Rough figures, taken from calculations and perturbed at random

According to approximate hybrid DFT (HSE06), a vacancy–carbon defect pair (V(N)–C(N)) in aluminum nitride (AlN) has a (-2/-1) charge transition level above the VBM of 5.37 eV.

According to approximate hybrid DFT (HSE06), N on O's site in wurtzite ZnO in P63mc (remark: the host may rearrange around N_O(+3)) has a (0/+3) charge transition level above the VBM of 0.65 eV.

At the approximate hybrid DFT (HSE06) level, an oxygen vacancy in hexagonal lanthanum oxide in P3̄m1 shows a (0/+1) charge transition level above the VBM of 4.48 eV.

According to approximate hybrid DFT (HSE06), a vacancy–oxygen defect pair (V(P)–O(P)) in indium phosphide (InP) (remark: the host may rearrange around O_P–v_P(+2); at or just beyond a band edge in HSE06) has a (+2/+4) charge transition level above the VBM of -0.09 eV.